Ge(110) with a Ti2AlN overlayer was studied in ML-r²SCAN, where its interface energy per unit area equals -0.42 J/m2.
largely disordered Ca3Mo on amorphous Al2O3 was studied in ML-r²SCAN (remark: a learned potential made the glass; this method failed a lab check), where its effective work function (EWF) equals 3.16 eV.
Within ML-HSE, TlSn2SbF10 [Aea2] is found to have a predicted E_gap of 4.96 eV.
Within ML-r2SCAN+U, trigonal CoNiKF6 [P312, #149] is found to have a hole effective mass mh* of 34 mₑ.
Within ML-r²SCAN, non-crystalline Zn0.46Si0.37Ti0.17O1.54 (remark: a learned potential made the glass) is found to have a formation energy per atom of -2.59 eV/atom.
A Ga vacancy (V(Ga)) in tetragonal GaCdCuS3 [P-4, #81] (at the allowed chemical potentials that minimize its formation energy) was studied in ML-r2SCAN with HSE06 band edges (remark: further charges may be stable), where its defect formation energy E^f for a mid-gap Fermi level equals 1.86 eV.
Within ML-r2SCAN+rVV10, P-3m1 ZrTe2(0001) on P42/n Ag4SiO4(101) (remark: this method failed a lab check) is found to have a work of separation of 0.61 J/m2.
amorphous Ti37Ge31Co22Hf10 oxide was studied in ML-r2SCAN+rVV10 (remark: a learned potential made the glass), where its Young's modulus E equals 95 GPa.
Within ML-r²SCAN, cubic MgF3 [Im-3, #204] (for T = 300 K) is found to have a lattice thermal conductivity without isotope scattering of 7.4 W m⁻¹ K⁻¹.
Within ML-r²SCAN, amorphous Al70Sr19Zn11 oxynitride with 22% N (remark: a learned potential made the glass) is found to have a static dielectric constant ε0 of 10.2.
orthorhombic DyTl2Cl5 [Pnma, #62] was studied in ML-r2SCAN+rVV10, where its electron effective mass m* equals 1.01 mₑ.
tetragonal AuTcZr2 [P4/mmm, #123] was studied in ML-r²SCAN, where its ΔHf equals -0.53 eV/atom.
the orthorhombic Au3Cu3Cd6Al6Na2(103) surface [Imm2, #44] was studied in an ML model of the study of adsorption in HSE06+D4 (starting from r2SCAN+rVV10's structures), where its S adsorption energy (HSE06+D4) equals -1.88 eV.
Within ML-r2SCAN+rVV10 with HSE06 band edges, La2SnO5(100) [P2_1/c] with a rhombohedral Ti8C5(0001) overlayer (remark: this method failed a lab check) is found to have an n-type Schottky barrier of 0.46 eV.
Within an ML model of a learned potential, amorphous Ge23Si15Se62 is found to have a density ρ of 3.81 g/cm^3.
Within ML-r2SCAN with HSE06's shift, amorphous Zr72Pb20Nb8 oxide (remark: a learned potential made the glass; this method failed a lab check) is found to have a predicted Tauc-plot optical bandgap of 3.98 eV.